According to ML-r2SCAN+U shifted to the HSE06 gap, SnNiSeO6 (P4_2nm, no. 102) has a refractive index at 589 nm (E ⊥ c) of 2.13.
At the ML-r2SCAN+U shifted to the HSE06 gap level, CeNa2TlBr6 (R3, no. 146) shows a refractive index at 589 nm (E ⊥ c) of 1.75.
According to ML-r2SCAN+rVV10 shifted to the HSE06 gap, LaCaS2I (P4/nmm, no. 129) has a refractive index at 589 nm (E ⊥ c) of 2.27.
At the ML-r2SCAN shifted to the HSE06 gap level, Bi3NpNa2O9 (P6_3/m, no. 176) shows a refractive index at 589 nm (E ⊥ c) of 2.39.
According to ML-r2SCAN+rVV10 shifted to the HSE06 gap, AlAg2RbCl6 (R3, no. 146) has a refractive index at 589 nm (E ⊥ c) of 1.83.
At the ML-r2SCAN shifted to the HSE06 gap level, Cs2BaTiF8 (I-4m2) shows a refractive index at 589 nm (E ⊥ c) of 1.52.
At the ML-r2SCAN shifted to the HSE06 gap level, ScBr3 (R-3c, no. 167) shows a refractive index at 589 nm (E ⊥ c) of 2.08.
According to ML-r2SCAN shifted to the HSE06 gap, ZrInRbF6 (P-31c, no. 163) has a refractive index at 589 nm (E ⊥ c) of 1.63.